Formula & Space group & Functional & Result \\
\hline
Sr4Mg3Al2 & P31m & ML-DFT (r2SCAN) & interband ε2 (1.5 eV) 19.0 \\
SrIr$_{2}$O$_{4}$ & Fd$\bar{3}$m & ML-GW (G₀W₀@r2SCAN) & estimated least direct gap 2.65 eV \\
LaSc2Pd4Zn & R-3m & ML-DFT (r2SCAN) & absorption of a small sphere in water (400 to 700 nm) 24.0 μm²/μm³ \\
RhRu$_{6}$Ga$_{5}$ & Cmmm & ML-DFT (r2SCAN) & magnon bandwidth 144 meV \\